non-crystalline silicon magnesium oxide (Mg/(Si+Mg) = 0.37)
functional: ML-r2SCAN
remark: a learned potential made the glass
estimated bandgap with tail states: 4.35 eV

amorphous Ge39Ti36Ba18Ta7 oxide
functional: ML-r2SCAN+rVV10
remark: a learned potential made the glass
ΔEf: -2.68 eV per atom

Ti2In5 on 4H-SiC(000-1)
functional: ML-r2SCAN with HSE06 band edges
remark: this method failed a lab check
φBn: 1.68 eV

Ba4ZrTiPd2O12 (Fm-3m)
functional: ML-r2SCAN
static relative permittivity: 41.8

calcium magnesium gallium sulfide Ca3Mg2Ga10S20 (P21/c, #14)
functional: ML-r2SCANh
optical permittivity ε_opt: 4.88

calcium magnesium sulfide CaMg2S3 (P-3m1, #164), v_S
functional: ML-r2SCAN with HSE06 band edges
remark: further charges may be stable
donor level (+/0) above Ev: 2.69 eV

cobalt chromium titanium oxide CoCr2TiO6 (R3, #146), (01-18) face
functional: ML-r2SCAN+U
valence band maximum below the vacuum level: 5.48 eV

thallium iron telluride TlFeTe2 (I-42d, #122), v_Te⁰, μ_Te at the Te-rich limit
functional: ML-r2SCAN+rVV10
formation enthalpy: 1.98 eV

non-crystalline SiAlON (34.6 at.% Si, 5.2 at.% Al, 26.5 at.% O and 33.7 at.% N)
functional: ML-r2SCAN+rVV10
remark: a learned potential made the glass
ΔEf: -1.83 eV per atom

Pr-Hg compound PrHg4 (Imma, #74), (013) face
functional: ML-RPBE
RPBE ΔE_ads(*H): 0.19 eV

strontium silver phosphide SrAgP (P63/mmc, #194), P_i
functional: ML-r2SCAN with HSE06 band edges
remark: further charges may be stable
acceptor ionization energy (0/-): 0.02 eV

Pt(111)–YF3(010) (β-YF3 type) interface
functional: ML-r2SCAN+rVV10
remark: this method failed a lab check
separation work: 0.43 J/m^2